ML-r²SCAN+rVV10 predicts that non-crystalline PHfOx (P:Hf = 64:36) (remark: a learned potential made the glass) has a density of 4.41 g/cm³.
ML-r²SCAN gives Rh3Zn (space group Pm-3m) a plasma frequency of 6.28 eV.
ML-r²SCAN+rVV10 gives the LuAt(OH)₂ bilayer (space group No. 62) (remark: this method failed a lab check) a work of separation of 0.629 J/m².
ML-r²SCAN gives amorphous Sb73Sc27 oxynitride with 32% N (remark: a learned potential made the glass) a formation energy of -1.57 eV/atom.
ML-HSE06 gives Ir on Sn's site in MgBeSn2As4 (space group I-4) (remark: further charges may be stable) a transition level above valence band (+1/0) of 0.35 eV.
ML-r²SCAN predicts that orthorhombic CrPtSe₄ (space group Cmmm) has a formation energy of -0.50 eV per atom.
ML-r²SCAN with hybrid band edges gives Ga₀.₇Mg₀.₃O₁.₁₆N₀.₁₃ in contact with GaN (remark: a learned potential made the glass; this method failed a lab check) an electron barrier of 0.42 eV.
ML-r²SCAN predicts that tetragonal BiO₆PtSc (space group P4₂nm) (at a temperature of 300 K) has an isotopically pure lattice thermal conductivity of 13.5 W/(m K).
ML-r²SCAN and r²SCAN+rVV10 predicts that monoclinic I₅La₃PtSe₄ (space group C2/c) has a static dielectric constant of 12.9.
ML-HSE06+SOC predicts that the Zn₀.₁₂₅Cd₀.₆₈₇₅Mg₀.₁₈₇₅S/ZnMgSe (Zn content 75%) interface, coherently strained to (001)-oriented GaAs (remark: this method failed a lab check) has an electron barrier from the first layer into the second of 0.56 eV.
ML-r²SCAN+rVV10 predicts that P21/c Pd7Se2(100) on Fm-3m Cu(100), fit 3 (remark: this method failed a lab check) has a work of separation of 2.86 J/m².
ML-r²SCAN predicts that hexagonal RbRh₃Sc₂₄Sn₈ (space group P6₃/mmc) has a plasma frequency of 1.31 eV.
ML-r²SCAN+rVV10 predicts that RuAl(110) bonded to LiNbO₃(112̄0) (lithium niobate structure) (remark: this method failed a lab check) has a work of separation of 1.48 J/m².
ML-r²SCAN gives monoclinic InMnO₄Y (space group P2₁/c) a predicted band gap of 0.84 eV.
ML-r²SCAN predicts that triclinic AlCaHfLaO₆(001) surface (space group P1̄) has a surface energy of 1.43 J/m².
ML-r²SCAN predicts that a neutral Va_S center in monoclinic FrLiPbS₂ (space group C2/m) (μ_S at the S-rich limit) has a formation energy of 2.71 eV.
ML-r²SCAN+rVV10 gives non-crystalline ZnGeWGaOx (Zn:Ge:W:Ga = 38:35:23:4) (remark: a learned potential made the glass) a density of 5.28 g/cm³.
ML-r²SCAN gives monoclinic Al₄Hf₃Nb₂Si₃ (space group P2/m) a plasma frequency of 2.85 eV.
ML-r²SCAN+rVV10 predicts that amorphous Sb51Al16S19Se14 (remark: a learned potential made the glass) has a formation energy of -0.34 eV/atom.
ML-HSE06 predicts that cubic strontium titanate (space group P4₃32) has an electronic permittivity of 4.99.
ML-r²SCAN+rVV10 predicts that amorphous In40Si34W26 oxide (remark: a learned potential made the glass) has a formation energy of -2.32 eV/atom.
an ML model of a learned potential gives non-crystalline SiLaTaOx (Si:La:Ta = 54:31:15) a density of 4.46 g/cm³.
ML-r²SCAN predicts that anhydrous carnotite (KO₆UV) has an electronic permittivity by r2SCAN of 3.54.
ML-r²SCAN predicts that rhombohedral Au₂Ge₃(112̄3) surface (space group R3̄c) has a surface energy of 0.60 J/m².